Machine-learned estimates follow: all values approximate what the named method would give, and none is a calculation or measurement. Some random noise has been added.

When Pt3Sn(111) on O-ended PdCoO2(0001) (delafossite structure) with B at 0.92 monolayer coverage where the two meet (remark: not checked against measurements) is treated with ML-r2SCAN, the work of separation (relaxed separated slabs minus the joined interface, per unit area, with the impurity on its preferred side) is 2.42 J/m².
In the case of the Nb(110)/CuAl2-type Ta2B(101) stack with 6.9 atoms/nm² of N between the layers (remark: not checked against measurements), the interfacial work of separation from ML-r2SCAN is 3.67 J/m².
Based on ML-r2SCAN+rVV10, the relaxed film-substrate work of separation for the Ag(111)/Sr-ended SrHfO3(010) (orthorhombic perovskite structure) stack with 2.0e14 atoms/cm² of Ti between the layers (remark: this method failed a lab check: a work of adhesion's change between two substrates) is estimated at 1.3 J/m2.
When the Zn(0001)/W-ended tungsten carbide-type WC(0001) stack with 0.11 ML of B between the layers (remark: this method has passed no lab check, and failed one on pairs that react) is treated with ML-r2SCAN+rVV10, the work of separation is about 2.95 J/m2.
Using ML-r2SCAN+rVV10, we find that the interfacial work of separation for Ni(111) in contact with rock salt-type VN(110) across an interface containing Cl at a coverage of 0.42 ML (remark: this method has passed no lab check, and failed one on pairs that react) is 0.66 J/m².
With the ML-r2SCAN+rVV10 functional, the work of separation (relaxed separated slabs minus the joined interface, per unit area, with the impurity on its preferred side) for Cu(001) deposited over 5.0e14 atoms/cm² of Si on TiC(110) (rock salt structure) (remark: this method has passed no lab check, and failed one on pairs that react) works out to 2.8 J/m².
With exchange and correlation described by ML-r2SCAN, the relaxed work of separation (impurity left on the energetically preferred surface) for Bi(0001) bonded to OsB2(110) (ruthenium diboride structure) with 6.0 atoms of P per square nanometre in between (remark: not checked against measurements) is about 0.2 J/m2.
The ML-r2SCAN+rVV10 result for the relaxed film-substrate work of separation of Nb(110) deposited over an amount of Zr equivalent to 0.62 ML on anti-rutile-type Ti2N(111) (remark: this method has passed no lab check, and failed one on pairs that react) is 2.6 J/m².
The ML-r2SCAN+rVV10 value of the work of separation after relaxation for a layer of Al(111) on a substrate of SrF2(110) (fluorite structure) with a sheet density of 1.1e15 F atoms per cm² sandwiched between them (remark: this method failed a lab check: a work of adhesion's change between two substrates) is 0.8 J/m2.
At the ML-r2SCAN level, the work of separation (relaxed, with the impurity staying on whichever surface gives the lower energy) for the Ag(111)/Ca-ended orthorhombic perovskite-type CaSnO3(010) interface with a sheet density of 1.2e15 Si atoms per cm² (remark: not checked against measurements) is 1.2 J/m2.
Note on Ir(111) on ZnTiO3(0001) (ilmenite structure) with Mn at an areal density of 6.8 nm^-2 between them (remark: this method failed a lab check: a work of adhesion's change between two substrates): film-substrate work of separation (including relaxation, with the impurity remaining on the surface where it is more stable) with ML-r2SCAN+rVV10 is 3.0 J/m².
We consider Mo(110) on Mo2N(001) (anti-anatase structure) with C at an areal density of 10.2 nm^-2 where the two meet (remark: not checked against measurements), for which the ML-r2SCAN interfacial work of separation (both surfaces relaxed, impurity retained by the one that binds it more strongly) is 2.5 J/m2.
ML-r2SCAN predicts the relaxed separation energy per unit area for the Mo(110)-on-V-ended cubic perovskite-type SrVO3(001) interface carrying 9.1e14 atoms/cm² of Zr (remark: not checked against measurements) to be 2.7 J/m2.
[ML-r2SCAN] The relaxed work of adhesion for the TiN(001)/Al2O3(0001) (corundum structure) junction incorporating H at 0.17 monolayer coverage (remark: not checked against measurements) is 0.0 J/m².
